Output of a DFT surrogate for real and hypothetical materials.

ML-r²SCAN+rVV10 predicts that the (110) facet of BiBeAlS4 (P4/nnc) has a surface energy γ of 0.4 J m⁻².

ML-r2SCAN meta-GGA predicts that the (001) surface of Ca8Po3TiO16 (P21/m) has a surface energy γ of 0.7 J m⁻².